Calculated results with some random noise added

{"formula": "α-alumina", "sg": "R-3c, #167", "case": "Ca_Al–N_O complex", "xc": "approximate HSE", "pairing energy (isolated defects minus complex) for Fermi energy at mid-gap [eV]": -1.07}
{"formula": "orthorhombic disilicon dinitride oxide", "case": "migration of the La interstitial, q = +3", "xc": "approximate r²SCAN", "migration energy along [0 0 1] [eV]": 2.12}
{"formula": "cuprite cuprous oxide", "case": "V_O–Hᵢ complex", "xc": "approximate HSE", "remark": "the atom fills the vacancy", "ε(1+/1-) − Ev [eV]": 1.07}
{"formula": "rhombohedral lanthanum aluminate", "case": "N_O–N_O complex", "xc": "approximate HSE", "ε(3+/2+) − Ev [eV]": 1.36}
{"formula": "GaP (gallium phosphide)", "case": "N_P–Te_P complex", "xc": "approximate HSE", "pairing energy (isolated defects minus complex) for neutral defects [eV]": 0.21}
{"formula": "InP (indium phosphide)", "case": "Se_P–Sn_In complex", "xc": "approximate HSE", "pairing energy (isolated defects minus complex) for Fermi energy at the conduction band edge [eV]": 0.09}
{"formula": "m-zirconia", "case": "N_O–Ti_Zr complex", "xc": "approximate HSE", "pairing energy (isolated defects minus complex) for (N_O-Ti_Zr)[1-] from N_O[1-] + Ti_Zr[0] [eV]": -0.27}
{"formula": "zinc-blende ZnS", "case": "migration of the As interstitial, q = +1", "xc": "approximate r²SCAN", "energy barrier for three-dimensional migration [eV]": 1.03}